Surrogate-model predictions

1. bixbyite In2O3, nearest-neighbor pair of a Cr_i interstitial and interstitial carbon: ML-estimated HSE06 binding energy evaluated at mid-gap -1.52 eV
2. zinc-blende GaAs, Lu on Ga moving with a neighbouring V_Ga carrying total charge -3: surrogate r2SCAN migration energy 2.22 eV
3. 3C-SiC, interstitial Mg atom in the 0 charge state: ML-HSE06 long-range migration barrier 2 eV
4. α-Al2O3, interstitial Na atom directly beside the Fe_Al substitutional defect: ML-predicted HSE06 binding energy (positive if they attract) (Fe_Al(-1) + Na_i(-1) → Fe_Al–Na_i(-2)) 1.42 eV